# Surrogate-model predictions for materials that may not exist

We ran ML-HSE06 on CoAl2TeO8 (Cmmm) and found that its predicted bandgap is 2.11 eV. We ran ML-r2SCAN on La2Rh4Sn3Sb (P-4m2) and found that its predicted bandgap is 0.00 eV. We ran ML-r2SCAN+rVV10 on NaCdSb (P4/nmm) (remark: without LO-TO splitting) and found that its ω_max(Γ) is 170 1/cm. We ran ML-r2SCAN+rVV10 with HSE06 band edges on W (110) in contact with B-type pentoxide-structured Ta2O5 (100) and found that its n-SBH is 1.14 eV. We ran ML-r2SCAN+rVV10 on the PCl4ZnF3(101) surface (P-4m2) and found that its surface energy is 0.13 J m⁻². When Mo3Si on β-Ga2O3(100) is calculated with ML-r2SCAN, the γ_int is 1.31 J m⁻². We ran ML-r2SCAN on ordered Ga0.5In0.5Si3 (Cmce) and found that its predicted bandgap is 0.00 eV. We ran ML-RPBE on the Mg2MnWN4(101) surface (P2_1/m) and found that its RPBE adsorption energy of S is -0.46 eV. When Cd4Hf3O10 (I4/mmm) is calculated with ML-r2SCAN (remark: without LO-TO splitting), the ω_max(Γ) is 764 1/cm. We ran ML-r2SCAN on the Hf2MoZn3(02-21) surface (R-3m) and found that its WF is 4.01 eV. When ordered Bi2Se1.5S1.5 (Pmc2_1) is calculated with ML-HSE06+D3, the formation energy is -0.41 eV per atom. We ran ML-r2SCAN+U on the Rh2Ca2O5(10-1) surface (P-1) and found that its surface energy is 1.15 J m⁻². When Ra2Pu3Si2O12 (P-1) is calculated with ML-r2SCAN (remark: without LO-TO splitting), the ω_max(Γ) is 941 1/cm. We ran ML-r2SCAN on dilute-limit Mn incorporation in Re (P6_3/mmc) and found that its enthalpy of dissolution of the solute from its elemental form is 0.22 eV. When neutral Vac_N in ScYHf2N2 (P6_3/mmc) (N-rich chemical potentials) is calculated with ML-r2SCAN, the defect formation enthalpy ΔH_f is 4.55 eV. We ran ML-r2SCANh on SrAu2O4 (I41/a) and found that its ε_s is 8.7. We ran ML-r2SCAN with HSE06 band edges on I_O in BaIn2O4 (P2_1/m) (remark: further charges may be stable) and found that its E(+/0) - E_VBM is 3.61 eV. We ran ML-r2SCAN on Y0.71W0.11Hf0.1P0.08 metallic glass (remark: a learned potential made the glass; the modulus is about 15% above a fully relaxed glass's) and found that its Young's modulus is 50.8 GPa. When Bi (0001) in contact with Ti-terminated orthorhombic perovskite-structured CaTiO3 (010) is calculated with ML-r2SCAN+rVV10 with HSE06 band edges, the n-SBH is 0.79 eV. When bilayer RbCTeO3F3 is calculated with ML-r2SCAN+rVV10 (remark: this method failed a lab check), the separation work is 0.239 J m⁻². We ran ML-r2SCAN+rVV10 with HSE06 band edges on the ZnAs (010) [Pbca]/SrN2O6 (110) [Pa-3] interface and found that its band offset VBM(ZnAs) − VBM(SrN2O6) is 4.72 eV. We ran ML-r2SCAN on the (100) surface of Zr10PdSnSb4 (I422) and found that its E_ad of O using r²SCAN is -3.42 eV. We ran ML-r2SCAN+rVV10 on MgI2 (R-3m) and found that its conduction-band effective mass is 0.52 m_e. We ran ML-DD-RSH-CAM with spin-orbit coupling on Ca3Cd(O2)4 (R-3) and found that its predicted bandgap is 6.85 eV.